gallium-germanium-sulfur glass (12 at.% Ga, 37 at.% Ge and 51 at.% S) was studied in ML-r2SCAN+D3 (remark: a learned potential made the glass), where its ΔEf equals -0.29 eV atom⁻¹. Within ML-r2SCAN+D3, amorphous As25Si9Se57Te9 (remark: a learned potential made the glass) is found to have a ΔEf of -0.10 eV atom⁻¹. amorphous Ti55Si42Ta3 oxide was studied in ML-r2SCAN meta-GGA (remark: a learned potential made the glass), where its ΔEf equals -2.93 eV atom⁻¹. amorphous Se68Sr32 oxynitride with 25% N was studied in ML-r2SCAN meta-GGA (remark: a learned potential made the glass), where its ΔEf equals -1.68 eV atom⁻¹. Within ML-r2SCAN+D3, amorphous As23Ge16Te61 (remark: a learned potential made the glass) is found to have a ΔEf of 0.10 eV atom⁻¹. amorphous Ga oxynitride with 20% N was studied in ML-r2SCAN meta-GGA (remark: a learned potential made the glass), where its ΔEf equals -1.90 eV atom⁻¹. a-Si-La-Sr-O-N (cation ratio Si:La:Sr = 77:20:3, N/(N+O) = 0.34) was studied in ML-r2SCAN meta-GGA (remark: a learned potential made the glass), where its ΔEf equals -2.40 eV atom⁻¹. Within ML-r2SCAN+D3, amorphous Ge37S25Te23Se15 (remark: a learned potential made the glass) is found to have a ΔEf of -0.11 eV atom⁻¹.